Surrogate-model predictions

I4/mmm Bi2O2Te(101) on I41/amd ZrSiO4(100); ML-r2SCAN+rVV10; work per unit area to separate the interface into two free surfaces: 0.53 J/m^2
Fm-3m Yb(100) on P63/mcm Zr5Si3(10-10); ML-r2SCAN+rVV10; work per unit area to separate the interface into two free surfaces: 2.03 J/m^2
Cu₂GeTe₃ (010)/Rb₂HgO₂ (001); ML-r2SCAN+rVV10 (remark: this method failed a lab check: work of separation); work per unit area to separate the interface into two free surfaces: 0.22 J/m^2
Ta₂C (0001)/LiTl (111); ML-r2SCAN+rVV10; work per unit area to separate the interface into two free surfaces: 2.5 J/m^2
I4/mcm Pt3Ge(112) on P63/mcm Zr5Si3(10-10); ML-r2SCAN+rVV10; work per unit area to separate the interface into two free surfaces: 4.78 J/m^2
Sc₂C (0001)/Rb₂Te (111); ML-r2SCAN+rVV10 (remark: this method failed a lab check: work of separation); work per unit area to separate the interface into two free surfaces: 0.58 J/m^2
CuPN₂ (101)/InGaSb₂ (001) [zincblende (100)]; ML-r2SCAN+rVV10; work per unit area to separate the interface into two free surfaces: 1.73 J/m^2
AgMg (110) in contact with GeO₂ (101) (rutile structure); ML-r2SCAN+rVV10 (remark: this method failed a lab check: a work of adhesion's change between two substrates); reversible work per unit area to separate the interface into two free surfaces: 2.67 J/m^2
Fm-3m PbSe(111) on P-3m1 CaZn2As2(10-11); ML-r2SCAN+rVV10; work per unit area to separate the interface into two free surfaces: 0.43 J/m^2
Mg₂NF (101)/LaNbO₄ (010); ML-r2SCAN+rVV10; work per unit area to separate the interface into two free surfaces: 0.95 J/m^2
SrRuO₃ (010)/TiSi₂ (010) [Cmcm]; ML-r2SCAN+rVV10; work per unit area to separate the interface into two free surfaces: 4.34 J/m^2
Ag₃Sn (001)/FeAl₃Si₂ (100); ML-r2SCAN+rVV10; work per unit area to separate the interface into two free surfaces: 1.75 J/m^2
V (110)/NiSb (0001); ML-r2SCAN+rVV10; work per unit area to separate the interface into two free surfaces: 4.25 J/m^2
β-W (100)/MgAu (110); ML-r2SCAN+rVV10; work per unit area to separate the interface into two free surfaces: 3.14 J/m^2
WSi₂ (110)/SrPd₅ (101̄0); ML-r2SCAN+rVV10; work per unit area to separate the interface into two free surfaces: 3.74 J/m^2
Bi₂In₄S₉ (100)/rhombohedral BaTiO₃ (112̄0); ML-r2SCAN+rVV10; work per unit area to separate the interface into two free surfaces: 0.72 J/m^2
Ti₅Te₄ (110)/SrO (100); ML-r2SCAN+rVV10 (remark: this method failed a lab check: work of separation); work per unit area to separate the interface into two free surfaces: 0.72 J/m^2
Au₂O₃ (010)/PbSe (110); ML-r2SCAN+rVV10; work per unit area to separate the interface into two free surfaces: 1.42 J/m^2
Pt₃Ge (101)/Pt₃Si (111̄); ML-r2SCAN+rVV10; work per unit area to separate the interface into two free surfaces: 3.52 J/m^2
I4/mmm TiAl3(001) on Pnnm PtGe2(010); ML-r2SCAN+rVV10; work per unit area to separate the interface into two free surfaces: 2.94 J/m^2
Ir₃Ge₇ (110)/cubic BN (110); ML-r2SCAN+rVV10 (remark: this method failed a lab check: work of separation); work per unit area to separate the interface into two free surfaces: 1.08 J/m^2
Co₂FeAl (110)/SrNb₄O₆ (001); ML-r2SCAN+rVV10; work per unit area to separate the interface into two free surfaces: 1.61 J/m^2
Pm-3m Cu3Au(110) on Fd-3m HfW2(111); ML-r2SCAN+rVV10; work per unit area to separate the interface into two free surfaces: 4.33 J/m^2
Pm-3m NbRh3(111) on P6222 NbSi2(0001); ML-r2SCAN+rVV10; work per unit area to separate the interface into two free surfaces: 5.13 J/m^2
AgAuF₄ (110)/cubic ZnS (110); ML-r2SCAN+rVV10; work per unit area to separate the interface into two free surfaces: 0.61 J/m^2
Pnma TiSi(110) on C2/m NbTe2(10-1); ML-r2SCAN+rVV10; work per unit area to separate the interface into two free surfaces: 0.96 J/m^2
TiRe (100)/Ba₃Nb₂O₈ (011̄2); ML-r2SCAN+rVV10 (remark: this method failed a lab check: work of separation); work per unit area to separate the interface into two free surfaces: 1.3 J/m^2
Ta₃B₂ (100)/TaB (010); ML-r2SCAN+rVV10; work per unit area to separate the interface into two free surfaces: 6.58 J/m^2
Rh(001) on SrMoO4(001) (scheelite structure); ML-r2SCAN+rVV10 (remark: this method failed a lab check: a work of adhesion's change between two substrates); reversible work per unit area to separate the interface into two free surfaces: 0.97 J/m^2
RhSi (110)/NiSi₂ (110); ML-r2SCAN+rVV10; work per unit area to separate the interface into two free surfaces: 2.41 J/m^2
Zr₅Al₃C (101̄0)/TlBr (110); ML-r2SCAN+rVV10 (remark: this method failed a lab check: work of separation); work per unit area to separate the interface into two free surfaces: 0.91 J/m^2
P63/mmc Zr3Al3C5(0001) on P-3m1 TiTe2(0001); ML-r2SCAN+rVV10; work per unit area to separate the interface into two free surfaces: 1.44 J/m^2